GaSb/In0.3125Al0.625Ga0.0625P on InP(001) by ML-HSE06 + spin-orbit coupling (remark: this method failed a lab check) -> hole barrier from the first layer into the second 1.36 eV
melt-quenched amorphous Ge-Si-B-O (cation ratio Ge:Si:B = 44:37:19) by ML-r²SCAN+rVV10 (remark: a learned potential made the glass) -> Young's modulus 47.1 GPa
O6TeTlV (No. 9) by ML-r²SCAN+U -> shear modulus 46.1 GPa
GaSb channel with an a-Ga0.6Er0.4O1.09N0.27 dielectric by ML-r²SCAN with hybrid band edges (remark: a learned potential made the glass; this method failed a lab check; 4f levels left out) -> electron barrier 0.99 eV